GaAs/In₀.₃₁₂₅Ga₀.₆₈₇₅As₀.₁₂₅P₀.₈₇₅ heterojunction on a (001) GaP substrate
functional: ML-HSE06 + SOC
remark: this method failed a lab check
electron barrier from the first layer into the second: 0.00 eV

GaAs₀.₅P₀.₄₃₇₅Sb₀.₀₆₂₅/In₀.₁₂₅Al₀.₃₇₅Ga₀.₅As heterojunction on a (001) Si₀.₅₃₁₂₅Ge₀.₄₆₈₇₅ substrate
functional: ML-HSE06 + SOC
remark: this method failed a lab check
electron barrier from the first layer into the second: -0.02 eV

Al₀.₁₈₇₅Ga₀.₈₁₂₅As₀.₅₆₂₅Sb₀.₄₃₇₅/Al₀.₉₃₇₅Ga₀.₀₆₂₅As₀.₂₅P₀.₇₅ heterojunction on a (001) GaAs substrate
functional: ML-HSE06 + SOC
remark: this method failed a lab check
electron barrier from the first layer into the second: -0.49 eV

InAs0.625P0.375/InAs on GaSb(001)
functional: ML-HSE06 + SOC
remark: this method failed a lab check
electron barrier from the first layer into the second: -0.18 eV

In0.6875Al0.3125P0.625Sb0.375/Hg0.1875Zn0.6875Cd0.125Se on GaAs(001)
functional: ML-HSE06 + SOC
remark: this method failed a lab check
electron barrier from the first layer into the second: -0.51 eV

AlSb/ZnSe0.25Te0.75 on In0.25Ga0.75Sb(001)
functional: ML-HSE06 + SOC
remark: this method failed a lab check
electron barrier from the first layer into the second: -0.36 eV

Hg₀.₄₃₇₅Zn₀.₅₆₂₅S/Al₀.₁₈₇₅Ga₀.₈₁₂₅P heterojunction on a (001) GaAs substrate
functional: ML-HSE06 + SOC
remark: this method failed a lab check
electron barrier from the first layer into the second: 0.69 eV

In₀.₁₂₅Ga₀.₈₇₅As₀.₁₈₇₅Sb₀.₈₁₂₅/Al₀.₆₂₅Ga₀.₃₇₅As₀.₆₈₇₅Sb₀.₃₁₂₅ heterojunction on a (001) InP substrate
functional: ML-HSE06 + SOC
remark: this method failed a lab check
electron barrier from the first layer into the second: 0.27 eV

GaP₀.₁₈₇₅Sb₀.₈₁₂₅/In₀.₂₅Al₀.₇₅P heterojunction on a (001) GaAs substrate
functional: ML-HSE06 + SOC
remark: this method failed a lab check
electron barrier from the first layer into the second: -0.27 eV

GaSb/Al₀.₄₃₇₅Ga₀.₅₆₂₅Sb heterojunction on a (001) GaAs substrate
functional: ML-HSE06 + SOC
remark: this method failed a lab check
electron barrier from the first layer into the second: -0.13 eV

GaAs/AlAs₀.₉₃₇₅P₀.₀₆₂₅ heterojunction on a (001) Si₀.₃₇₅Ge₀.₆₂₅ substrate
functional: ML-HSE06 + SOC
remark: this method failed a lab check
electron barrier from the first layer into the second: -0.04 eV

Si0.5Ge0.5/GaP0.3125Sb0.6875 on In0.375Ga0.625As(001)
functional: ML-HSE06 + SOC
remark: this method failed a lab check
electron barrier from the first layer into the second: 0.62 eV